## Hf3Ge (100) [P42/n]/BaSnO3 (100) [Pm-3m] interface
ML-r2SCAN+rVV10 results
remark: this method failed a lab check
work of separation (WoS): 4.2 J m⁻²

## largely disordered MoSr/a-HfO2 interface
ML-r2SCAN meta-GGA results
remark: a learned potential made the glass
rigid work of separation: 3.0 J m⁻²